# Estimates from a network trained on simulations for real and hypothetical materials (not simulated directly)

ML-r2SCAN gives the (001) surface of CaSiP2 (Fdd2) a specific surface energy of 0.82 J/m².

ML-r2SCAN predicts that the amorphous SiO₂/HfO₂ interface modified by an oxide layer of 75 at.% Ta and 25 at.% La on a cation basis (remark: a learned potential made the glass; this method failed a lab check; the HfO2 is largely crystalline) has a threshold voltage shift ΔVth of -0.264 V.

ML-r2SCAN gives the amorphous hafnium oxide–crystalline Mo₃ZrC₄ interface (remark: a learned potential made the glass; this method failed a lab check) an EWF of 4.21 eV.

ML-r2SCAN predicts that the (110) surface of PaPd2Sn (Fm-3m) has a specific surface energy of 1.18 J/m².

ML-r2SCAN+rVV10 predicts that a bilayer of CuC₂S₂O₆F₆ (remark: this method failed a lab check) has a work of separation of 0.162 J/m².

ML-r2SCAN+rVV10 with HSE06 band edges gives the lutetium orthovanadate (100)/sodium nitrate (10-11) interface a band offset VBM(LuVO₄) − VBM(NaNO₃) of 0.07 eV.

ML-r2SCAN predicts that KO₂ (#14) has a total (electronic + ionic) dielectric constant of 5.66.

ML-r2SCAN+rVV10 gives NpSeS (P21/m) a plasma frequency of 0.66 eV.